Approximate values: calculated results with some random noise added.

As for interfacial N-site As in the In0.25Ga0.75N/GaN(0001) heterostructure (sheet concentration of 0.71×10¹⁴ atoms/cm²), the dopant energy at the interface relative to that in bulk In0.25Ga0.75N with approximate r2SCAN comes out at about -0.05 eV.
Using approximate r2SCAN, we find that the dopant energy at the interface relative to that in bulk In0.5Al0.5P for interfacial P-site Te in the In0.5Al0.5P/In0.5Ga0.5P(001) heterostructure (sheet concentration of 0.78×10¹⁴ atoms/cm²) is about -0.09 eV.
Q: What is the approximate r2SCAN dopant energy at the interface relative to that in bulk Al0.25Ga0.75N for Mg in place of Al or Ga at the interface of Al0.25Ga0.75N on GaN(0001) (2.85×10¹⁴ per cm²)? A: -0.07 eV.
Going by approximate HSE06, the segregation energy from bulk Si for tin occupying germanium or silicon sites at the interface of silicon grown on (001)-oriented Si0.75Ge0.25 (sheet concentration of 1.66×10¹⁴ atoms/cm²) (remark: the alloy is an ordered stand-in) should be about 0.0 eV.
The table lists the approximate r2SCAN dopant energy at the interface relative to that in bulk GaN for B in place of Ga or In at the interface of In0.25Ga0.75N on GaN(0001) (0.71×10¹⁴ per cm²) as about -0.34 eV.
Based on approximate r2SCAN, the dopant energy at the interface relative to that in bulk Si0.75Ge0.25 for Tl incorporated on Ge or Si sites at the boundary between the Si0.75Ge0.25 layer and the underlying Si(110) (sheet concentration of 0.6×10¹⁴ atoms/cm²) (remark: the alloy is an ordered stand-in) is estimated at about -0.02 eV.
The entry for B in place of Ga or In at the interface of In0.25Ga0.75N on GaN(0001) (0.71×10¹⁴ per cm²) records the approximate r2SCAN dopant energy at the interface relative to that in bulk In0.25Ga0.75N as 0.11 eV.
In the approximate r2SCAN description of H_i at the Si0.5Ge0.5/Si(111) heterointerface (sheet concentration of 1.95×10¹⁴ atoms/cm²) (remark: the alloy is an ordered stand-in), the segregation energy from bulk Si is 0.0 eV.
For H_i at the Si0.75Ge0.25/Si(001) heterointerface (sheet concentration of 1.69×10¹⁴ atoms/cm²) (remark: the alloy is an ordered stand-in), we find the approximate HSE06 segregation energy from bulk Si to be about -0.05 eV.
Using approximate r2SCAN, we find that the segregation energy from bulk Si for Cu_i at the Si0.5Ge0.5/Si(001) heterointerface (sheet concentration of 1.69×10¹⁴ atoms/cm²) (remark: another sort of site lies lower; the alloy is an ordered stand-in) is about 0.05 eV.
With exchange and correlation described by approximate HSE06, the dopant energy at the interface relative to that in bulk Si0.25Ge0.75 for Mg_Ge or Mg_Si at the Ge/Si0.25Ge0.75(001) heterointerface (sheet concentration of 1.59×10¹⁴ atoms/cm²) (remark: the alloy is an ordered stand-in) is about -0.22 eV.
The value we adopt for the approximate r2SCAN dopant energy at the interface relative to that in bulk InP of substitutional N on the As or P site at the In0.5Al0.5As/InP(001) heterointerface (sheet concentration of 1.43×10¹⁴ atoms/cm²) is -0.27 eV.
With approximate r2SCAN, the dopant energy at the interface relative to that in bulk GaAs for substitutional Ge on the Ga or In site at the In0.25Ga0.75As/GaAs(001) heterointerface (sheet concentration of 1.56×10¹⁴ atoms/cm²) is -0.02 eV.
System: Na in an interfacial interstitial site of the Ge-on-Si(001) heterostructure (sheet concentration of 1.69×10¹⁴ atoms/cm²); functional: approximate HSE06; segregation energy from bulk Si: about -0.3 eV.
The approximate r2SCAN number for the segregation energy from bulk Si of S in place of Ge or Si at the interface of Si0.5Ge0.5 on Si(111) (1.95×10¹⁴ per cm²) (remark: the alloy is an ordered stand-in) is -0.07 eV.
Note on P in place of N at the interface of In0.25Ga0.75N on GaN(0001) (2.85×10¹⁴ per cm²): dopant energy at the interface relative to that in bulk GaN with approximate HSE06 is -0.41 eV.
